{"formula": "Ag2PtSbSe4", "sg": "C2/m, no. 12", "xc": "ML-HSE06", "estimated E_gap [eV]": 0.0}